{"compound": "SmBiO2Br2", "space_group": "P4mm", "method": "ML-r²SCAN+rVV10", "amorphous limit of the lattice thermal conductivity [W m-1 K-1]": 0.563}
{"compound": "Pd2Rh2Ni", "space_group": "P-3m1", "method": "ML-r2SCAN", "remark": "probably metallic, and in good metals electrons carry most of the heat", "amorphous limit of the lattice thermal conductivity [W m-1 K-1]": 1.06}
{"compound": "Ba3Ti3O8", "space_group": "P4/mmm", "method": "ML-r2SCAN", "remark": "probably metallic, and in good metals electrons carry most of the heat", "amorphous limit of the lattice thermal conductivity [W m-1 K-1]": 1.39}
{"compound": "Y4GeC3", "space_group": "P63/mmc", "method": "ML-r2SCAN", "remark": "probably metallic, and in good metals electrons carry most of the heat", "amorphous limit of the lattice thermal conductivity [W m-1 K-1]": 1.05}
{"compound": "C14H18As12NiO8", "space_group": "P-1", "method": "ML-r²SCAN+rVV10", "amorphous limit of the lattice thermal conductivity [W m-1 K-1]": 0.633}
{"compound": "Ga2La4O9", "space_group": "P21/c", "method": "ML-r²SCAN+U", "amorphous limit of the lattice thermal conductivity [W m-1 K-1]": 1.00}
{"compound": "Sn2SrTe4", "space_group": "Cmcm", "method": "ML-r²SCAN+rVV10", "remark": "probably metallic, and in good metals electrons carry most of the heat", "amorphous limit of the lattice thermal conductivity [W m-1 K-1]": 0.367}
{"compound": "Al3Zr5Se", "space_group": "P63/mcm", "method": "ML-r2SCAN", "remark": "probably metallic, and in good metals electrons carry most of the heat", "amorphous limit of the lattice thermal conductivity [W m-1 K-1]": 0.99}
{"compound": "Ag3Ta2BaF18", "space_group": "P-1", "method": "ML-r2SCAN", "amorphous limit of the lattice thermal conductivity [W m-1 K-1]": 0.537}
{"compound": "Lu(IO3)3", "space_group": "P-1", "method": "ML-r²SCAN+rVV10", "amorphous limit of the lattice thermal conductivity [W m-1 K-1]": 0.653}
{"compound": "La2AgIn5", "space_group": "I4/mmm", "method": "ML-r2SCAN", "remark": "probably metallic, and in good metals electrons carry most of the heat", "amorphous limit of the lattice thermal conductivity [W m-1 K-1]": 0.480}
{"compound": "AlZn3Ag4Ca2", "space_group": "P-4m2", "method": "ML-r2SCAN", "remark": "probably metallic, and in good metals electrons carry most of the heat", "amorphous limit of the lattice thermal conductivity [W m-1 K-1]": 0.476}
{"compound": "NiSc4SbTe2", "space_group": "P2/m", "method": "ML-r²SCAN+rVV10", "remark": "probably metallic, and in good metals electrons carry most of the heat", "amorphous limit of the lattice thermal conductivity [W m-1 K-1]": 0.689}
{"compound": "MnWAs2", "space_group": "P-3m1", "method": "ML-r2SCAN", "remark": "probably metallic, and in good metals electrons carry most of the heat", "amorphous limit of the lattice thermal conductivity [W m-1 K-1]": 0.88}
{"compound": "Sc5Cu4Au", "space_group": "P4/mmm", "method": "ML-r2SCAN", "remark": "probably metallic, and in good metals electrons carry most of the heat", "amorphous limit of the lattice thermal conductivity [W m-1 K-1]": 0.85}
{"compound": "SnPt2La2", "space_group": "P4/mbm", "method": "ML-r2SCAN", "remark": "probably metallic, and in good metals electrons carry most of the heat", "amorphous limit of the lattice thermal conductivity [W m-1 K-1]": 0.457}